In place of calculations or measurements, all entries below give a machine-learned model's estimate of what the named method would yield. Some random noise has been added.

Going by ML-estimated r2SCAN, the relaxed work of separation (cost per unit area of detaching the film, with the impurity on the more favourable face) for wurtzite-type ZnO(11-20) coated with Pd(111), with Zr at 10.3 atoms per nm² at the boundary (remark: not checked against measurements) should be 3.54 J/m².
Here the relaxed interfacial work of separation for RuAl(110) on rutile-type IrO2(110) with a sheet density of 1.7e14 S atoms per cm² where the two meet (remark: this method has passed no lab check, and failed one on pairs that react) is given by ML-estimated r2SCAN+rVV10 as 2.32 J/m².
In the ML-estimated r2SCAN description of a film of Ta(110) on polar orthorhombic hafnia-type HfO2(110) with C at an areal density of 2.7 nm^-2 at the interface (remark: not checked against measurements), the relaxed separation work is 1.98 J/m².
The table lists the ML-estimated r2SCAN+rVV10 work of separation (relaxed, with the impurity staying on whichever surface gives the lower energy) for rhombohedral MoB2-type MoB2(10-14) covered first with a sheet density of 4.3e14 N atoms per cm² and then with AgMg(110) (remark: this method has passed no lab check, and failed one on pairs that react) as 3.06 J/m2.
Within ML-estimated r2SCAN, the impurity-modified work of separation for Pt(001) on IrO2(100) (rutile structure) with F at 0.45 monolayer coverage trapped beneath the film (remark: not checked against measurements) comes to about 1.3 J/m².
Modelling HfGeO4(001) (scheelite structure) coated with Au(001), with H at a coverage of 0.77 ML at the boundary (remark: not checked against measurements) with ML-estimated r2SCAN, one finds that the work of separation (relaxed, with the impurity staying on whichever surface gives the lower energy) is about 0.1 J/m2.
For the interface between Pt(001) and zircon-type HfSiO4(100) containing Cl at 6.8 atoms per nm² (remark: not checked against measurements), we find the ML-estimated r2SCAN interfacial work of separation (both surfaces relaxed, impurity retained by the one that binds it more strongly) to be about 0.07 J/m².
Question: For the Mg(0001)/LiF(110) (rock salt structure) interface after the addition of a sheet density of 1.3e15 Cl atoms per cm² (remark: not checked against measurements), what is the relaxed adhesion energy (work per area to split the interface, minimized over which surface keeps the impurity) in ML-estimated r2SCAN? Answer: 0.6 J/m².
The short answer is that the ML-estimated r2SCAN+rVV10 relaxed work of adhesion for a layer of Al3Sc(111) on a substrate of Ta2C(01-11) (anti-CdI2 structure) with 2.9e14 O atoms per square centimetre sandwiched between them (remark: this method has passed no lab check, and failed one on pairs that react) is 2.2 J/m2.
With exchange and correlation described by ML-estimated r2SCAN, the relaxed work of separation (impurity left on the energetically preferred surface) for the Li(110)/wurtzite-type AlN(11-20) boundary decorated with 1.08 ML of F (remark: not checked against measurements) is 1.9 J/m².
The ML-estimated r2SCAN data give the work of separation for the Ru(0001)/Ni2B(101) (CuAl2 structure) boundary decorated with C at a dose of 8.6e14 cm^-2 (remark: not checked against measurements) as about 3.7 J/m².
Within the ML-estimated r2SCAN+rVV10 approximation, the relaxed separation work (lower of the values for leaving the impurity on the film or on the substrate) for Sn(100)/delafossite-type PdCoO2(01-12) with 5.8e14 H atoms per square centimetre between film and substrate (remark: this method has passed no lab check, and failed one on pairs that react) takes the value 1.2 J/m².
If you need the impurity-modified work of separation for an overlayer of Pt(111) on Ni2B(101) (CuAl2 structure) with a sheet density of 9.4e14 Cl atoms per cm² at the buried interface (remark: not checked against measurements), ML-estimated r2SCAN gives about 0.60 J/m².
With the ML-estimated r2SCAN functional, the work of separation (relaxed, with the impurity staying on whichever surface gives the lower energy) for Ta(110)/δ-MoN-type MoN(10-10) with a sheet density of 4.7e14 N atoms per cm² between film and substrate (remark: not checked against measurements) works out to 2.0 J/m².
